BaCO3 in R3m by ML-r²SCAN => high-frequency relative permittivity 2.8
P42/nmc Nb4O5 (100) with a P4/mmm TiAl (101) overlayer, coincidence cell 2 by ML-r2SCAN+rVV10 (remark: this method failed a lab check) => ideal work of separation 3.5 J m⁻²
crystalline FeAlC2 on amorphous HfSiO4 by ML-r²SCAN (remark: a learned potential made the glass) => unrelaxed W_sep 1.6 J m⁻²
CuNi7S16 in R-3, no. 148 by ML-r²SCAN => bulk modulus K 94 GPa
NaFePtO4 in Imma, no. 74 by ML-r²SCAN => rigidity modulus 47 GPa
Pm-3m HfRu (110) contact to P42/mnm GeO2 (100) by ML-r2SCAN+rVV10 with HSE06 band edges (remark: this method failed a lab check) => Φ_Bn -0.1 eV
GaAs/ZnS0.375Se0.625 on Si0.75Ge0.25(001) by ML-HSE06+SOC (remark: this method failed a lab check) => conduction band offset of ZnS0.375Se0.625 with respect to GaAs 0.0 eV
P21/c As2S3 (010)/P-3m1 Pd3P2S8 (0001) heterojunction by ML-r2SCAN+rVV10 with HSE06 band edges => valence band offset of As2S3 with respect to Pd3P2S8 0.9 eV
Cu3NbTe4 in P-43m, no. 215, magnesium on the copper site, at the allowed chemical potentials that minimize its formation energy by ML-r2SCAN+rVV10 with HSE06 band edges (remark: further charges may be stable) => midgap formation energy 1.2 eV
ordered GaTe0.75Se0.25 in R3m, no. 160 by ML-HSE06 => estimated energy band gap 1.0 eV
Zn0.1875Cd0.125Mg0.6875Se/AlxGa1−xAs (x = 0.6875) heterojunction, pseudomorphic on ZnTe(110) by ML-HSE06+SOC (remark: this method failed a lab check) => valence band offset of Zn0.1875Cd0.125Mg0.6875Se with respect to Al0.6875Ga0.3125As -1.4 eV
Ca4P2Se in R-3m, neutral Se vacancy, Se-rich by ML-r²SCAN => defect formation energy 4.8 eV
SrAg2SiTe4 in C2/c, no. 15 by ML-HSE06+D3 => estimated energy band gap 0.9 eV
Y2MgS4 in Cmmm, no. 65, antimony on the sulfur site, at the allowed chemical potentials that minimize its formation energy by ML-r2SCAN+rVV10 with HSE06 band edges (remark: further charges may be stable) => midgap formation energy 1.8 eV
larsenite (PbZnSiO4) by ML-r²SCAN => high-frequency relative permittivity 3.7
β-Al0.5In0.5GaO3/β-Al0.25In0.25Ga1.5O3 on β-Al0.25In0.25Ga1.5O3(010) by an ML model of a dielectric-dependent hybrid+SOC (remark: this method failed a lab check) => valence band offset of β-Al0.5In0.5GaO3 with respect to β-Al0.25In0.25Ga1.5O3 0.2 eV
Na4LiF5 in I4/m by ML-r²SCAN => high-frequency relative permittivity 1.9
non-crystalline ZrO2-La2O3-Ta2O5 (25.7 mol% La2O3 and 13.2 mol% Ta2O5, balance ZrO2) by ML-r²SCAN (remark: a learned potential made the glass) => DC dielectric constant 24
PdBi2–1L-α-In2Se3 (tetrahedral In down) interface by ML-r2SCAN+rVV10 with HSE06 band edges (remark: this method failed a lab check) => Φ_Bn 0.1 eV
SiSnS4 in P-3m1 by ML-r2SCAN+rVV10 => directionally averaged lattice thermal conductivity κ_l at 300 K for a monoisotopic composition (Peierls–Boltzmann equation, r2SCAN) 13 W/m-K
Ga (010) bonded to KTaO3 (110) by ML-r2SCAN+rVV10 with HSE06 band edges => Φ_Bn -0.4 eV
Pmn21 Cu2ZnSiS4(010) on P63/mmc Ti2AlN(0001) by ML-r2SCAN+rVV10 (remark: this method failed a lab check) => ideal work of separation 2.9 J m⁻²
C2H9MnNO7P2 in Cc, no. 9 by ML-PBEsol+U (remark: without LO-TO splitting) => ω_max(Γ) 3396 cm⁻¹
Pa-3 RuSe2 (100)/P-42m AgIn5Se8 (001) heterojunction by ML-r2SCAN+rVV10 with HSE06 band edges => valence band offset of RuSe2 with respect to AgIn5Se8 0.2 eV
BaRaSi2O6 in P1, no. 1 by ML-HSE06 => high-frequency relative permittivity 2.8
Fm-3m SrS (100) with a Pbcm TlF (100) overlayer by ML-r2SCAN+rVV10 (remark: this method failed a lab check) => ideal work of separation 0.3 J m⁻²
KAgH2Cl4 in I222, no. 23 by ML-r2SCAN+rVV10 => m_e* 0.5 m0
HfO2 with a Cu3Al overlayer by ML-r²SCAN (remark: a learned potential made the glass) => unrelaxed W_sep 1.6 J m⁻²
AgRu2 in I4/mcm, no. 140 by ML-r²SCAN => rigidity modulus 80 GPa
RbBiMnI6 in P312, no. 149 by ML-r2SCAN+U+rVV10 and HSE06 => ε_s 9
amorphous SiO2/HfO2 gate stack with 50% Ac–50% Zr oxide dipole layer by ML-r²SCAN (remark: a learned potential made the glass; this method failed a lab check; the HfO2 is largely crystalline) => threshold voltage shift -0.41 V
Th2Ni3Ir2Ru in C2/m, no. 12 by ML-r²SCAN => estimated energy band gap 0.0 eV